Crystal	Functional	Remark	Result
β-Al1.25In0.5Ga0.25O3/β-Al1.5In0.25Ga0.25O3 heterojunction on β-Ga2O3(010)	an ML model of a dielectric-dependent hybrid + spin-orbit coupling	this method failed a lab check	valence band offset ΔE_v (positive if lower in β-Al1.5In0.25Ga0.25O3) 0.04 eV
SrTi0.25Ge0.75O3/La0.5Bi0.5ScO3 on KNbO3(001)	an ML model of a dielectric-dependent hybrid + spin-orbit coupling	this method failed a lab check	valence band offset ΔE_v (positive if lower in La0.5Bi0.5ScO3) -0.72 eV
BaTiO3/BaGe0.75Ti0.25O3 heterojunction on Ba0.5Sr0.5Hf0.25Sn0.75O3(001)	an ML model of a dielectric-dependent hybrid + spin-orbit coupling	this method failed a lab check	valence band offset ΔE_v (positive if lower in BaTi0.25Ge0.75O3) 0.08 eV
β-Al0.25In0.25Ga1.5O3/β-Ga1.75In0.25O3 heterojunction on β-Al0.25Ga1.75O3(−201)	an ML model of a dielectric-dependent hybrid + spin-orbit coupling	this method failed a lab check	valence band offset ΔE_v (positive if lower in β-In0.25Ga1.75O3) -0.02 eV
KTaO3/KAsO3 heterojunction on SrTiO3(001)	an ML model of a dielectric-dependent hybrid + spin-orbit coupling	this method failed a lab check	valence band offset ΔE_v (positive if lower in KAsO3) -0.13 eV
BaTiO3/NaSbO3 heterojunction on CaTiO3(001)	an ML model of a dielectric-dependent hybrid + spin-orbit coupling	this method failed a lab check	valence band offset ΔE_v (positive if lower in NaSbO3) 1.39 eV
BaTiO3/SrSn0.5Hf0.5O3 heterojunction on BaHf0.25Ti0.75O3(001)	an ML model of a dielectric-dependent hybrid + spin-orbit coupling	this method failed a lab check	valence band offset ΔE_v (positive if lower in SrHf0.5Sn0.5O3) 1.01 eV
PbTiO3/Pb0.5Ba0.5SnO3 heterojunction on KNbO3(001)	an ML model of a dielectric-dependent hybrid + spin-orbit coupling	this method failed a lab check	valence band offset ΔE_v (positive if lower in Ba0.5Pb0.5SnO3) 0.98 eV
Bi0.5La0.5ScO3/BaSn0.5Zr0.5O3 heterojunction on PrScO3(001)	an ML model of a dielectric-dependent hybrid + spin-orbit coupling	this method failed a lab check	valence band offset ΔE_v (positive if lower in BaZr0.5Sn0.5O3) 1.32 eV
BiAl0.75Sc0.25O3/BaTiO3 on KTaO3(001)	an ML model of a dielectric-dependent hybrid + spin-orbit coupling	this method failed a lab check	valence band offset ΔE_v (positive if lower in BaTiO3) 0.44 eV
SrSn0.75Hf0.25O3/KTaO3 heterojunction on K0.5Na0.5Nb0.5Sb0.5O3(001)	an ML model of a dielectric-dependent hybrid + spin-orbit coupling	this method failed a lab check	valence band offset ΔE_v (positive if lower in KTaO3) -0.33 eV
SrZrO3/KNb0.5Ta0.5O3 heterojunction on CaTiO3(001)	an ML model of a dielectric-dependent hybrid + spin-orbit coupling	this method failed a lab check	valence band offset ΔE_v (positive if lower in KTa0.5Nb0.5O3) -0.10 eV
AgNbO3/BiAlO3 on KTaO3(001)	an ML model of a dielectric-dependent hybrid + spin-orbit coupling	this method failed a lab check	valence band offset ΔE_v (positive if lower in BiAlO3) 0.27 eV
La0.5Bi0.5InO3/AgNbO3 on KTaO3(001)	an ML model of a dielectric-dependent hybrid + spin-orbit coupling	this method failed a lab check	valence band offset ΔE_v (positive if lower in AgNbO3) -0.02 eV
β-Ga1.5Al0.5O3/β-Ga0.75Al1.25O3 heterojunction on β-Al0.5Ga1.5O3(−201)	an ML model of a dielectric-dependent hybrid + spin-orbit coupling	this method failed a lab check	valence band offset ΔE_v (positive if lower in β-Al1.25Ga0.75O3) 0.26 eV
NaNbO3/Sr0.5Ba0.5TiO3 heterojunction on KTaO3(001)	an ML model of a dielectric-dependent hybrid + spin-orbit coupling	this method failed a lab check	valence band offset ΔE_v (positive if lower in Ba0.5Sr0.5TiO3) -0.18 eV
KSb0.5Ta0.5O3/Ca0.5Sr0.5ZrO3 heterojunction on SrTiO3(001)	an ML model of a dielectric-dependent hybrid + spin-orbit coupling	this method failed a lab check	valence band offset ΔE_v (positive if lower in Sr0.5Ca0.5ZrO3) -0.30 eV
LaScO3/BaGe0.75Sn0.25O3 heterojunction on NdScO3(001)	an ML model of a dielectric-dependent hybrid + spin-orbit coupling	this method failed a lab check	valence band offset ΔE_v (positive if lower in BaSn0.25Ge0.75O3) 0.00 eV
PbZrO3/Ag0.5K0.5NbO3 heterojunction on SrZr0.5Ti0.5O3(001)	an ML model of a dielectric-dependent hybrid + spin-orbit coupling	this method failed a lab check	valence band offset ΔE_v (positive if lower in K0.5Ag0.5NbO3) 0.49 eV
Ba0.5Pb0.5Zr0.5Ge0.5O3/LaInO3 on PbSn0.5Ti0.5O3(001)	an ML model of a dielectric-dependent hybrid + spin-orbit coupling	this method failed a lab check	valence band offset ΔE_v (positive if lower in LaInO3) 0.27 eV
NaNb0.75Ta0.25O3/PbZrO3 heterojunction on PbSnO3(001)	an ML model of a dielectric-dependent hybrid + spin-orbit coupling	this method failed a lab check	valence band offset ΔE_v (positive if lower in PbZrO3) -0.61 eV
Ca0.5Pb0.5Zr0.5Hf0.5O3/LaGa0.25Y0.75O3 on NaTaO3(001)	an ML model of a dielectric-dependent hybrid + spin-orbit coupling	this method failed a lab check	valence band offset ΔE_v (positive if lower in LaGa0.25Y0.75O3) 1.05 eV
SrTi0.25Hf0.75O3/Ag0.5K0.5TaO3 heterojunction on LaScO3(001)	an ML model of a dielectric-dependent hybrid + spin-orbit coupling	this method failed a lab check	valence band offset ΔE_v (positive if lower in K0.5Ag0.5TaO3) -0.43 eV
Ca0.5Sr0.5ZrO3/Bi0.5Y0.5ScO3 heterojunction on Sr0.5Pb0.5Hf0.25Sn0.75O3(001)	an ML model of a dielectric-dependent hybrid + spin-orbit coupling	this method failed a lab check	valence band offset ΔE_v (positive if lower in Y0.5Bi0.5ScO3) -1.37 eV
SrGeO3/SrSnO3 heterojunction on LaAl0.5Ga0.5O3(001)	an ML model of a dielectric-dependent hybrid + spin-orbit coupling	this method failed a lab check	valence band offset ΔE_v (positive if lower in SrSnO3) 0.75 eV
SrZrO3/PbSnO3 heterojunction on BiScO3(001)	an ML model of a dielectric-dependent hybrid + spin-orbit coupling	this method failed a lab check	valence band offset ΔE_v (positive if lower in PbSnO3) -1.03 eV
β-Ga1.5Al0.5O3/β-Al0.25In0.25Ga1.5O3 heterojunction on β-Al1.5Ga0.5O3(010)	an ML model of a dielectric-dependent hybrid + spin-orbit coupling	this method failed a lab check	valence band offset ΔE_v (positive if lower in β-Al0.25In0.25Ga1.5O3) 0.01 eV
NaTaO3/Y0.5Bi0.5Al0.25Sc0.75O3 on La0.5Bi0.5AlO3(001)	an ML model of a dielectric-dependent hybrid + spin-orbit coupling	this method failed a lab check	valence band offset ΔE_v (positive if lower in Y0.5Bi0.5Al0.25Sc0.75O3) -1.46 eV
La0.5Bi0.5Al0.5Lu0.5O3/CaSnO3 heterojunction on SrSnSe3(001)	an ML model of a dielectric-dependent hybrid + spin-orbit coupling	this method failed a lab check	valence band offset ΔE_v (positive if lower in CaSnO3) 1.47 eV
β-Ga0.5Al1.5O3/β-Al0.75In0.5Ga0.75O3 heterojunction on β-AlIn0.5Ga0.5O3(001)	an ML model of a dielectric-dependent hybrid + spin-orbit coupling	this method failed a lab check	valence band offset ΔE_v (positive if lower in β-Al0.75In0.5Ga0.75O3) -0.33 eV
LaLu0.5Al0.5O3/BaTi0.75Sn0.25O3 heterojunction on GdScO3(001)	an ML model of a dielectric-dependent hybrid + spin-orbit coupling	this method failed a lab check	valence band offset ΔE_v (positive if lower in BaSn0.25Ti0.75O3) 0.33 eV
KTaO3/SrZrO3 on K0.5Ag0.5Ta0.75Sb0.25O3(001)	an ML model of a dielectric-dependent hybrid + spin-orbit coupling	this method failed a lab check	valence band offset ΔE_v (positive if lower in SrZrO3) 0.24 eV